Estimates for ideal, clean interfaces

- bcc Nb (110) grown on monoclinic TaSe3 (10-1): estimated r2SCAN+rVV10 work of separation 2.44 J/m2
- B2 PrMg (110) grown on tetragonal Cr5B3 (001): estimated r2SCAN+rVV10 work of separation 3.29 J/m2
- cubic TaN (100) grown on tetragonal Cs2HgO2 (001): estimated r2SCAN+rVV10 (remark: this method failed a lab check: work of separation) work of separation 0.47 J/m2
- Heusler Co2MnGe (100) grown on tetragonal Ni3P (100): estimated r2SCAN+rVV10 work of separation 4.15 J/m2
- CsCl-type YbPd (111) grown on orthorhombic LaRh (010): estimated r2SCAN+rVV10 work of separation 2.18 J/m2
- orthorhombic IrSi (011) grown on hexagonal Ti (0001): estimated r2SCAN+rVV10 work of separation 4.69 J/m2
- tetragonal CuMnAs (001) grown on fluorite-type NiSi2 (111): estimated r2SCAN+rVV10 work of separation 2.86 J/m2
- tetragonal Ba2OTe (001) grown on vacancy-ordered double perovskite Cs2ZrCl6 (100): estimated r2SCAN+rVV10 work of separation 0.19 J/m2
- I4/mmm TiH2(101) on P4/mmm MnAl(001): estimated r2SCAN+rVV10 work of separation 2.9 J/m2
- fcc Cu (111) grown on monoclinic TaTe2 (20-1): estimated r2SCAN+rVV10 work of separation 1.21 J/m2
- cubic TbHg (111) grown on tetragonal SmSF (001): estimated r2SCAN+rVV10 (remark: this method failed a lab check: work of separation) work of separation 2.06 J/m2
- orthorhombic Zr2Se (100) grown on α-Pt2Si (101): estimated r2SCAN+rVV10 work of separation 2.22 J/m2
- I4/mcm W2B(101) on Pm-3m TbMg(110): estimated r2SCAN+rVV10 work of separation 3.36 J/m2
- δ-ZnCl2 (100) grown on cubic Rb2PbCl6 (111): estimated r2SCAN+rVV10 work of separation 0.44 J/m2
- cubic PbS (100) grown on cubic BaSnO3 (110): estimated r2SCAN+rVV10 work of separation 0.93 J/m2
- film of Pb (111) on LaAlO3 (10−10): estimated r2SCAN+rVV10 (remark: this method failed a lab check: a work of adhesion's change between two substrates) work of separation 0.49 J/m2